formula & space group & case & method & ionization potential (IP) [eV] \\
\hline
(10$\bar{1}$1) P$_{3}$CuO$_{2}$ surface & R$\bar{3}$m & from the bulk band edges & ML-r2SCAN meta-GGA & 5.59 \\
(001) Cs$_{2}$AgAs surface & Cmcm & from the bulk band edges & ML-r2SCAN meta-GGA & 2.13 \\